LaNbO4 [I41/a] by ML-r2SCAN -> m* (hole polaron) 8.9 m_0
triclinic C$_{15}$H$_{11}$NO [P$\bar{1}$, #2] by ML-r2SCAN -> m* (hole polaron) 6.1 m_0
BaCuAsSe3 [P2_1/m, no. 11] by ML-r2SCAN -> m* (hole polaron) 3.17 m_0
CsGdTeSe [P63mc] by ML-r²SCAN+rVV10 and r²SCAN -> m* (hole polaron) 1.08 m_0
cubic TiMnCoSi [F$\bar{4}$3m, #216] by ML-r2SCAN -> m* (hole polaron) 0.56 m_0
triclinic C$_6$H$_6$LaNO$_8$S [P$\bar{1}$, #2] by ML-r2SCAN -> m* (hole polaron) 12.5 m_0
monoclinic Ba$_2$BiSbO$_6$ [C2/m, #12] by ML-r²SCAN+U -> m* (hole polaron) 1.83 m_0
K4Ce3ScS8 [R-3m] by ML-r2SCAN -> m* (hole polaron) 13.4 m_0